Surrogate-model predictions for real and hypothetical materials (not calculations).

Ga₃AlNbNd₉O₂₂ (Pbcn, No. 60)
functional: ML-DFT-HSE06
remark: without LO-TO splitting
highest zone-center phonon: 827 cm⁻¹